Within ML-r2SCAN with HSE06 band edges, barium-site potassium (K_Ba) in rhombohedral Ba4Lu7ScS16 [R-3m, no. 166] (remark: further charges may be stable) is found to have a (0/-1) thermodynamic transition level above the valence band edge of 0.21 eV.
cubic Na2Ca2Bi3 [I213, no. 199] was studied in ML-r2SCAN meta-GGA, where its bulk modulus K equals 25.1 GPa.